Estimated by a model fitted to DFT

surrogate r²SCAN+rVV10 predicts that the calcium stannate (01-12) (R-3)/copper antimony disulfide (001) (Pnma) interface has an ideal work of separation of 0.67 J m⁻².
surrogate r²SCAN+rVV10 gives Pnma Pt2Ge3(100) on Pm-3m MgPd(100) an ideal work of separation of 3.04 J m⁻².
surrogate r²SCAN+rVV10 predicts that the boron phosphide (110) (F-43m)/sodium peroxide (10-10) (P-62m) interface has an ideal work of separation of 1.35 J m⁻².
surrogate r²SCAN+rVV10 gives the silver indium selenide (110) (I-42d)/SrMg₂N₂(10-11) (P-3m1) interface an ideal work of separation of 0.72 J m⁻².
surrogate r²SCAN+rVV10 gives the PrCd(110) (Pm-3m)/hafnium carbide (100) (Fm-3m) interface an ideal work of separation of 2.03 J m⁻².
surrogate r²SCAN+rVV10 gives Pm-3m SrTl(100) on P4/mmm SrNb4O6(001) an ideal work of separation of 2.37 J m⁻².
surrogate r²SCAN+rVV10 gives the boron arsenate (100) (I-4)/BaAu₂O₄(112) (I4₁/a) interface an ideal work of separation of 1.63 J m⁻².
surrogate r²SCAN+rVV10 predicts that the V₃B₂(110) (P4/mbm)/RbSmS₂(10-14) (R-3m) interface (remark: this method failed a lab check: work of separation) has an ideal work of separation of 2.13 J m⁻².
surrogate r²SCAN+rVV10 gives R-3m RbSmSe2(0001) on R-3m CsICl2(11-20) an ideal work of separation of 0.3 J m⁻².
surrogate r²SCAN+rVV10 predicts that the Pd₄Se(001) (P-42₁c)/cobalt(100) (Fm-3m) interface has an ideal work of separation of 3.38 J m⁻².
surrogate r²SCAN+rVV10 predicts that the cerium(111)–Hf-ended orthorhombic perovskite-structured strontium hafnate (101) interface (remark: this method failed a lab check: a work of adhesion's change between two substrates) has an ideal work of separation of 1.84 J m⁻².
surrogate r²SCAN+rVV10 gives the Na₃AgO₂(001) (Ibam)/calcium hydride bromide (001) (P4/nmm) interface an ideal work of separation of 0.25 J m⁻².
surrogate r²SCAN+rVV10 gives the lanthanum oxychloride (001) (P4/nmm)/InGaP₂(001) (P-4m2) [zincblende (100)] interface an ideal work of separation of 0.46 J m⁻².
surrogate r²SCAN+rVV10 gives the nickel(001)–olivine-structured beryllium aluminate (101) interface (remark: this method failed a lab check: a work of adhesion's change between two substrates) an ideal work of separation of 1.58 J m⁻².
surrogate r²SCAN+rVV10 gives the dimolybdenum boride (001) (I4/mcm)/LaCuO₃(01-12) (R-3c) interface an ideal work of separation of 6.87 J m⁻².
surrogate r²SCAN+rVV10 gives the tetrapalladium sulfide (110) (P-42₁c)/copper tungsten sulfide (001) (I-42m) interface (remark: this method failed a lab check: work of separation) an ideal work of separation of 1.41 J m⁻².
surrogate r²SCAN+rVV10 predicts that the thorium mononitride (100) (Fm-3m)/cesium chloride (100) (Pm-3m) interface (remark: this method failed a lab check: work of separation) has an ideal work of separation of 0.52 J m⁻².
surrogate r²SCAN+rVV10 gives the NdHg(110) (Pm-3m)/zinc sulfide (110) (F-43m) interface (remark: this method failed a lab check: work of separation) an ideal work of separation of 1.64 J m⁻².
surrogate r²SCAN+rVV10 predicts that the Co₂MnSi(110) (Fm-3m)/Cs₂PtC₂(10-10) (P-3m1) interface (remark: this method failed a lab check: work of separation) has an ideal work of separation of 0.6 J m⁻².
surrogate r²SCAN+rVV10 gives the neodymium hexaboride (111) (Pm-3m)/iron diphosphide (001) (Pnnm) interface (remark: this method failed a lab check: work of separation) an ideal work of separation of 2.15 J m⁻².
surrogate r²SCAN+rVV10 predicts that P212121 BaSiO3(001) on Pnma Rb2ZnCl4(001) has an ideal work of separation of 0.46 J m⁻².
surrogate r²SCAN+rVV10 predicts that the tantalum(110) (Im-3m)/silver selenate (011) (Fddd) interface (remark: this method failed a lab check: work of separation) has an ideal work of separation of 4.69 J m⁻².
surrogate r²SCAN+rVV10 predicts that P63mc CdS(10-10) on Pmn21 Cu2CdSiSe4(010) has an ideal work of separation of 0.81 J m⁻².
surrogate r²SCAN+rVV10 predicts that Pm-3m Fe4N(110) on I41/amd Sn(110) has an ideal work of separation of 2.33 J m⁻².
surrogate r²SCAN+rVV10 predicts that the LaZn₅(0001) (P6/mmm)/tantalum diantimonide (10-1) (C2/m) interface has an ideal work of separation of 1.72 J m⁻².
surrogate r²SCAN+rVV10 gives the yttrium dihydride (110) (Fm-3m)/titanium(0001) (P6₃/mmc) interface an ideal work of separation of 2.4 J m⁻².
surrogate r²SCAN+rVV10 gives the lanthanum tristannide (100) (Pm-3m)/cadmium selenide (10-10) (P6₃mc) interface (remark: this method failed a lab check: work of separation) an ideal work of separation of 1 J m⁻².
surrogate r²SCAN+rVV10 gives the cadmium selenide (0001)B (P6₃mc)/RbLaS₂(0001) (R-3m) interface an ideal work of separation of 0.6 J m⁻².
surrogate r²SCAN+rVV10 predicts that the tantalum hemicarbide (10-10) (P-3m1)/lithium hydroxide (001) (P4/nmm) interface (remark: this method failed a lab check: work of separation) has an ideal work of separation of 1.33 J m⁻².
surrogate r²SCAN+rVV10 gives the magnesium(10-10) (P6₃/mmc)/Ca₄P₂O(001) (I4/mmm) interface (remark: this method failed a lab check: work of separation) an ideal work of separation of 0.76 J m⁻².
surrogate r²SCAN+rVV10 gives the indium(101) (I4/mmm)/germanium(110) (Fd-3m) interface (remark: this method failed a lab check: work of separation) an ideal work of separation of 1.36 J m⁻².
surrogate r²SCAN+rVV10 predicts that the niobium nitride (10-11) (P-6m2)/cobalt digermanide (110) (Cmce) interface has an ideal work of separation of 3.61 J m⁻².